# Properties predicted by machine learning for possibly hypothetical materials

## orthorhombic Mg5Rh2 [Pbam]
ML-r²SCAN results
bulk modulus: 78 GPa

## rhombohedral TiZrS4 [R3m]
ML-r2SCAN+rVV10 results
bulk modulus: 39.3 GPa